Values estimated by a neural network for materials that may not exist (not calculations):

Calculations on CaHg3F8 (calcium mercury fluoride) in Pm-3m with ML-DFT (r2SCAN) yield an optical dielectric constant of 3.01.
Calculations on Ca4SeS3 in R3m with ML-hybrid DFT (HSE06) yield an optical dielectric constant of 3.34.
Calculations on Pb2HgO2Cl2 in P2_1/c with ML-hybrid DFT (HSE06) yield an optical dielectric constant of 4.65.
Calculations on La2Be2GeTe7 in P-42_1m with ML-hybrid DFT (HSE06) yield an optical dielectric constant of 8.7.
With ML-HSE06, on the structure from r2SCANh, we obtain for SrCa2F6 (strontium calcium fluoride) in I4/mmm an optical dielectric constant ε_∞ calculated with HSE06 of 2.10.
Calculations on Y3RhO6 (yttrium rhodium oxide) in R-3 with ML-DFT (r2SCAN) yield an optical dielectric constant of 4.59.
With ML-r2SCAN+U and HSE06, we obtain for Ra2Fe2GeO7 in P2_1 an optical dielectric constant of 3.51.
With ML-DFT (r2SCAN), we obtain for Bi2(GeO3)3 in P2_1/c an optical dielectric constant of 3.89.
Calculations on sodium dimolybdate (Na2Mo2O7) in Cmce with ML-DFT (r2SCAN) yield an optical dielectric constant of 3.20.
Calculations on BiSc3S6 (bismuth scandium sulfide) in Pmn2_1 with ML-DFT (r2SCAN) yield a r2SCAN electronic dielectric constant of 8.8.
Calculations on NaMg4P3 (sodium magnesium phosphide) in Cmm2 with ML-DFT (r2SCAN) yield an optical dielectric constant of 6.76.
With ML-hybrid DFT (HSE06), we obtain for K3P3O8 in P-3m1 an optical dielectric constant of 2.32.
Calculations on Ag2Si2O5 in Immm with ML-DFT (r2SCAN) yield an optical dielectric constant of 3.20.
Calculations on MgBe2N2 (magnesium beryllium nitride) in P6_3/mmc with ML-DFT (r2SCAN) yield an optical dielectric constant of 4.48.
With ML-r2SCAN and r2SCAN+rVV10, we obtain for In7As5Te3 in Cm an optical dielectric constant of 11.4.
Calculations on Bi2Ge4Se7 in Cm with ML-DFT (r2SCAN) yield a r2SCAN electronic dielectric constant of 22.7.
With ML-DFT (r2SCAN), we obtain for SrCaBeSi2O7 in P2_1 a r2SCAN electronic dielectric constant of 2.82.
With ML-PBE0, we obtain for ordered Na0.5Li0.5PO3 in P2_1 an optical dielectric constant of 2.19.
Calculations on PbCuAsS3 in Pmn2_1 with ML-DFT (r2SCAN) yield a r2SCAN electronic dielectric constant of 9.0.
Calculations on Ca2(CN2)F2 in P-3m1 with ML-hybrid DFT (HSE06) yield an optical dielectric constant of 2.58.
Calculations on ordered MgTe0.75S0.25 in R3m with ML-hybrid DFT (HSE06) yield an optical dielectric constant of 4.72.
Calculations on Li2SnF6 in P321 with ML-hybrid DFT (HSE06) yield an optical dielectric constant of 2.07.
With ML-DFT (r2SCAN), we obtain for double perovskite Ca2InNbO6 an optical dielectric constant of 4.35.
Calculations on AlGeAsO6 in P4_2nm with ML-hybrid DFT (HSE06) yield an optical dielectric constant of 3.68.
With ML-hybrid DFT (HSE06), we obtain for SrAg2SnSeS3 in P1 an optical dielectric constant of 6.14.
With ML-r2SCAN+U+rVV10 and HSE06, we obtain for RbLiUCl6 (rubidium lithium uranium chloride) in P-31c an optical dielectric constant of 2.58.
With ML-hybrid DFT (HSE06), we obtain for SrTiOF4 in Pbcm an optical dielectric constant of 2.68.
Calculations on Na2AsO2C in P1 with ML-hybrid DFT (HSE06) yield an optical dielectric constant of 3.00.
Calculations on Hf2MnAl6NiO15 in P43 with ML-r2SCAN+U and HSE06 yield an optical dielectric constant of 3.55.
With ML-hybrid DFT (HSE06), we obtain for Rb2CuTaTe2Se2 in Fdd2 an optical dielectric constant of 4.67.
With ML-r2SCAN and r2SCAN+rVV10, we obtain for Cu2CdSiS4 in Pc an optical dielectric constant of 6.64.
With ML-r2SCANh, we obtain for KNaSr2Te3 (potassium sodium strontium telluride) in P6_3mc an optical dielectric constant of 4.49.